These calculated values have been blurred a little, so none is exact

1. α-Al2O3, complex of a Cl_O substitution and a Hf_Al substitution: approximate HSE06 (remark: Cl_O–Hf_Al(0) has rearranged away from the named sites; the host may rearrange around Cl_O–Hf_Al(0)) energy released by the reaction Cl_O(+1) + Hf_Al(-1) → Cl_O–Hf_Al(0) 1.11 eV
2. YF3 in Pnma, Ca migration by the interstitial mechanism, orthorhombic, charge +2: approximate r2SCAN migration enthalpy (along [0 1 0]) 0.41 eV
3. BN, Hf interstitial [+2], hexagonal, unpaired electrons: 2: approximate r2SCAN activation energy for migration (within the (0 0 1) plane) 0.18 eV
4. monoclinic HfO2 in P21/c, first-neighbour pair formed by the Y-on-Hf substitution and Cu at an interstitial site: approximate HSE06 binding energy of the +2 complex 0.61 eV
5. crystalline InGaZnO4, with Ga and Zn ordered in rows, F on O's site next to W on In's site: approximate HSE06 (remark: F_O–W_In(+4) may not be converged) transition level above valence band (+4/+3) 1.38 eV
6. zinc-blende CdTe, Ag at a Cd site: approximate HSE06 thermodynamic charge transition level (0/-1) from the valence band -0.12 eV
7. ZnS in F-43m, substitutional In on the Zn sublattice diffusing with a Zn vacancy carrying total charge -1, zinc-blende: approximate HSE06 migration barrier (in all three dimensions) 1.74 eV
8. zinc-blende InP, Sn_In-V_P pair: approximate HSE06 binding energy (positive if they attract) (Sn_In(+1) + v_P(+1) → Sn_In–v_P(+2)) 0.49 eV
9. wurtzite GaN in P63mc, Ca_Ga-Fe_Ga complex: approximate HSE06 ε(0/-1) above the valence band maximum 0.37 eV
10. YOF, +2 state of S interstitial, rhombohedral: approximate r2SCAN (remark: In r2SCAN a form with the displaced host atom further from the guest, or the host further rearranged, lies up to 0.6 eV below the lowest compact form; In r2SCAN the search met a form with two or more host atoms on other elements' sites, 2.3 eV under the path's top) activation energy for migration (within the (0 0 1) plane) 0.49 eV
11. diamond, nearest-neighbour configuration of the B_C substitutional defect and a single B atom replacing C: approximate HSE06 transition level below conduction band (0/-1) 3.99 eV
12. HfZrO4 in Pc, +2 state of interstitial Ca, ordered ferroelectric: approximate HSE06 (remark: r2SCAN's barrier changed by +0.34 eV from the smaller supercell to the larger, so it may not be converged in the cell's size) migration enthalpy (along [1 0 0]) 2.03 eV
13. wurtzite AlN, B on Al's site next to interstitial N: approximate HSE06 ε(0/-1) above the valence band maximum 2.62 eV
14. silicon, B_Si-Zn_Si pair: approximate HSE06 binding energy (positive if they attract) (between neutral defects) 0.52 eV
15. 4H-SiC, As on the Si sublattice with a single Si vacancy as its nearest neighbour: approximate HSE06 (remark: As_Si–v_Si(0) can rearrange into a lower defect; As_Si–v_Si can rearrange into a lower defect; v_Si can rearrange into a lower defect) neutral binding energy 2.58 eV
16. monoclinic ZrO2 in P21/c, Nb_Zr-V_O pair: approximate HSE06 charge transition level (+3/+2) below the conduction band minimum 2.39 eV
17. β-Si3N4, complex of O in place of one N atom and Si substituting for N: approximate HSE06 (remark: some electrons of O_N–Si_N(-4) may be the host's own; O_N–Si_N(-4) may not be converged; the host may rearrange around O_N(-3); some electrons of O_N(-3) may be the host's own) association energy for O_N(-3) + Si_N(-1) → O_N–Si_N(-4) 0.3 eV
18. β-Ga2O3 in C2/m, Li at a Ga site beside F on the O site: approximate HSE06 binding energy (Fermi level at the host's own trapped hole's level) 0.28 eV
19. α-quartz SiO2, nearest-neighbour pair of a single H interstitial and the C_O substitutional defect: approximate HSE06 (remark: the host may rearrange around C_O–H_i(-3); C_O–H_i(-3) may not be converged; at or just beyond a band edge in HSE06) -1/-3 charge-state transition energy above the VBM 8.62 eV
20. orthorhombic Si2N2O, nearest-neighbor pair of the silicon vacancy and substitutional fluorine on the oxygen sublattice: approximate HSE06 (remark: the host may rearrange around v_Si(-2); v_Si can rearrange into a lower defect) reaction energy gain for F_O(+1) + v_Si(-2) → F_O–v_Si(-1) 3.84 eV
21. cubic GaSb, Be on Ga's site next to Si on Sb's site: approximate HSE06 energy released by the reaction Be_Ga(-1) + Si_Sb(-1) → Be_Ga–Si_Sb(-2) -0.17 eV
22. rock-salt MgO, Sc_Mg substitutional defect as a nearest neighbour of substitutional Al on the Mg site: approximate HSE06 binding energy in the neutral charge state -0.11 eV
23. wurtzite ZnO, Li substituting for Zn as a nearest neighbour of Na on the Zn sublattice: approximate HSE06 (remark: a level of Li_Zn(0) may be missing; Li_Zn probably holds its hole too weakly here; a level of Na_Zn may be missing) binding energy with pair and constituents neutral 0.42 eV
24. Mo in Im-3m, Cr migration by the vacancy mechanism, bcc, on Mo's site, paired with a vacancy of Mo: approximate r2SCAN hopping barrier for long-range diffusion (in all three dimensions) 0.98 eV
25. Y2O3 in Ia-3, interstitial Mg [+2], bixbyite: approximate HSE06 kinetic barrier to long-range diffusion (in all three dimensions) 1.29 eV
26. Ge in Fd-3m, diffusing Ar interstitials with charge 0, diamond-cubic: approximate r2SCAN long-range migration barrier (in all three dimensions) 0.84 eV
27. bulk 2H-WSe2, N_Se substitution: approximate HSE06 transition level above valence band (0/-1) 0.52 eV
28. fluorite CaF2, Y on Ca's site next to interstitial H: approximate HSE06 (remark: Y_Ca–H_i(+2) is lower with its parts further apart) equilibrium binding energy at the host's own trapped hole's level -1 eV
29. cubic Sc2O3 in Ia-3, F_O substitution beside an Al atom occupying a Sc site: approximate HSE06 Fermi-level-dependent binding energy at the conduction band's bottom 0.18 eV
30. zinc-blende GaAs in F-43m, As_Ga-B_Ga pair: approximate HSE06 association energy for As_Ga(+2) + B_Ga(0) → As_Ga–B_Ga(+2) 0.27 eV
31. GeO2, In on the Ge site paired with a Ge vacancy with charge -5, rutile: approximate r2SCAN (remark: The guest and the vacancy have formal charges of one sign, so they may repel, and be kept together only by the definition) diffusion barrier (along [1 -1 0]) 2.7 eV
32. GaP in F-43m, Co migration by the interstitial mechanism, zinc-blende, charge 0, unpaired electrons: 1: approximate r2SCAN (remark: The search reached its limit of time before it had tried every likely hop, so a lower path is likelier than usual) activation energy for migration (in all three dimensions) 0.49 eV